R-3m KLaTe2(10-14) on Fm-3m Li2Se(110) was studied in ML-r²SCAN+rVV10 with HSE06 band edges, where its valence offset (film less substrate) equals 0.82 eV.
Within ML-r²SCAN+rVV10 with HSE06 band edges, the CdBr2(0001) (P63mc) [4H polytype]/TiPtSn(100) (F-43m) heterointerface is found to have a valence offset (film less substrate) of -3.31 eV.
the Ag2ZnSnS4(103) (I-42m)/Sr3BiN(110) (Pm-3m) heterointerface was studied in ML-r²SCAN+rVV10 with HSE06 band edges, where its valence offset (film less substrate) equals -1.08 eV.
Within ML-r²SCAN+rVV10 with HSE06 band edges, the SnSe2(0001) (P-3m1)/BaAl2O4(0001) (P6322) heterointerface is found to have a valence offset (film less substrate) of 0.40 eV.
Within ML-r²SCAN+rVV10 with HSE06 band edges, the Ac2O3(0001) (P-3m1)/SiC2N4(111) (Pn-3m) heterointerface is found to have a valence offset (film less substrate) of 0.34 eV.
Within ML-r²SCAN+rVV10 with HSE06 band edges, I-42d CuGaTe2(110) on P-4m2 Ga2AsP(100) [zincblende (110)], fit 3 is found to have a valence offset (film less substrate) of 0.29 eV.
Within ML-r²SCAN+rVV10 with HSE06 band edges, the ZnWO4(010) (P2/c)/CsPbBr3(010) (Pnma) heterointerface is found to have a valence offset (film less substrate) of -2.54 eV.
Within ML-r²SCAN+rVV10 with HSE06 band edges, the RbHoS2(10-14) (R-3m)/AlF3(0001) (R-3c) heterointerface (remark: 4f levels left out) is found to have a valence offset (film less substrate) of 6.20 eV.
Within ML-r²SCAN+rVV10 with HSE06 band edges, the BaSiF6(11-20) (R-3m)/TeO2(100) (P41212) heterointerface, lattice match 2 is found to have a valence offset (film less substrate) of -3.41 eV.
the RbH(110) (Fm-3m)/SnO2(100) (P42/mnm) heterointerface was studied in ML-r²SCAN+rVV10 with HSE06 band edges, where its valence offset (film less substrate) equals 2.21 eV.
the CuGaO2(01-12) (R-3m)/SiC(100) (F-43m) heterointerface was studied in ML-r²SCAN+rVV10 with HSE06 band edges, where its valence offset (film less substrate) equals -0.15 eV.
the SrS2(001) (I4/mcm)/BaAu2P4(001) (Fddd) heterointerface was studied in ML-r²SCAN+rVV10 with HSE06 band edges, where its valence offset (film less substrate) equals -0.23 eV.